These calculated values have been blurred a little, so none is exact.

The predicted transition level ε(-/0) measured from the VBM for Nb on Hf's site in monoclinic HfO2 (P21/c), using approximate r2SCAN meta-GGA, is 3.92 eV.
The approximate HSE06 hybrid DFT value of the transition level ε(0/2+) measured from the VBM for interstitial H next to interstitial H in 3C-SiC (F-43m) is about 0.69 eV.
Here the transition level ε(2-/-) measured from the VBM for an O vacancy defect in alpha-quartz silicon dioxide (P3221) (remark: at or just beyond a band edge in HSE06) is given by approximate r2SCAN meta-GGA as about 7.6 eV.
The value we adopt for the approximate HSE06 hybrid DFT transition level ε(-/2+) measured from the VBM of N replacing O in monoclinic hafnium dioxide (P21/c) is 1.0 eV.
For a defect pair of an O self-interstitial and an O self-interstitial in bixbyite indium sesquioxide (Ia-3), the transition level ε(2-/0) measured from the VBM at the approximate r2SCAN meta-GGA level of theory is about 1.56 eV.
Within the approximate r2SCAN meta-GGA approximation, the transition level ε(2-/-) measured from the VBM for a defect pair of antisite Si on the Hf sublattice and Y replacing Hf in hafnon (hafnium orthosilicate) takes the value about 4.47 eV.
For a defect pair of Al replacing Ga and Li replacing Zn in indium gallium zinc oxide (InGaZnO4) (P2/m, chemically ordered alloy), the transition level ε(0/+) measured from the VBM at the approximate HSE06 hybrid DFT level of theory is 0.52 eV.
The transition level ε(0/+) measured from the VBM that approximate PBE0 assigns to a defect pair of Al replacing Hf and Zr replacing Hf in monoclinic hafnium dioxide (P21/c) (remark: the host may rearrange around Al_Hf–Zr_Hf(+1)) is 0.73 eV.
What does approximate r2SCAN meta-GGA give for the transition level ε(3-/-) measured from the VBM of a defect pair of Sr replacing La and an O vacancy defect in hexagonal lanthanum(III) oxide? 4.6 eV.
According to approximate PBE0, the transition level ε(3-/2-) measured from the VBM for an In vacancy defect in indium gallium zinc oxide (InGaZnO4) (P2/m, chemically ordered alloy) equals about 1.65 eV.
Note on a defect pair of Ti replacing Al and Y replacing Al in alpha-aluminium oxide (R-3c): transition level ε(+/2+) measured from the VBM with approximate r2SCAN meta-GGA is -0.35 eV.
The approximate r2SCAN meta-GGA functional places the transition level ε(2-/0) measured from the VBM for a defect pair of F replacing O and N replacing O in alpha-quartz silicon dioxide (remark: F_O–N_O(0) has rearranged away from the named sites) at 6.2 eV.
